Properties predicted by machine learning for possibly hypothetical materials (not calculations):

In0.625Ga0.375As/AlAs0.3125Sb0.6875 on InAs(001) by ML-HSE06 + SOC (remark: this method failed a lab check) => conduction band offset E$_c$(AlAs$_{0.3125}$Sb$_{0.6875}$) − E$_c$(In$_{0.625}$Ga$_{0.375}$As) 1.15 eV